# Output of a DFT surrogate for known or invented materials

ML-DFT-HSE06 gives a-S0.48Ge0.3Se0.22 (remark: a learned potential made the glass) a predicted electronic band gap ignoring tail states of 2.81 eV.
ML-DFT-HSE06 gives a-Al0.51Mg0.25Ta0.17Ga0.07O1.55 (remark: a learned potential made the glass) a predicted band gap including tail states of 5.11 eV.
ML-DFT-HSE06 predicts that a-S0.6Ge0.24As0.16 (remark: a learned potential made the glass) has a predicted electronic band gap ignoring tail states of 2.81 eV.
ML-DFT-r2SCAN predicts that a-Si0.46Ta0.3Y0.24O2.03 (remark: a learned potential made the glass) has a predicted band gap including tail states of 4.05 eV.
ML-r²SCAN+D3 predicts that a-S0.74Se0.26 (remark: a learned potential made the glass) has a predicted electronic band gap ignoring tail states of 2.27 eV.
ML-DFT-r2SCAN predicts that a-Si0.49Ta0.39Al0.12O2.14 (remark: a learned potential made the glass) has a predicted band gap including tail states of 3.83 eV.
ML-r²SCAN+D3 gives amorphous As23Si8Se55Te14 (remark: a learned potential made the glass) a predicted electronic band gap ignoring tail states of 1.58 eV.
ML-DFT-HSE06 predicts that amorphous silicon scandium oxynitride (Sc/(Si+Sc) = 0.23, N/(N+O) = 0.2) (remark: a learned potential made the glass) has a predicted band gap including tail states of 4.53 eV.
ML-DFT-r2SCAN gives a-Al0.38Sc0.35Si0.27O1.64 (remark: a learned potential made the glass) a predicted band gap including tail states of 4.25 eV.
ML-DFT-HSE06 gives a-As0.45Se0.32S0.16Sn0.07 (remark: a learned potential made the glass) a predicted electronic band gap ignoring tail states of 2.03 eV.
ML-DFT-r2SCAN gives a-Si0.65Sc0.26Al0.09O1.82 (remark: a learned potential made the glass) a predicted band gap including tail states of 4.34 eV.
ML-DFT-HSE06 predicts that amorphous aluminum silicon yttrium oxynitride (Si/(Al+Si+Y) = 0.31, Y/(Al+Si+Y) = 0.05, N/(N+O) = 0.19) (remark: a learned potential made the glass) has a predicted band gap including tail states of 4.50 eV.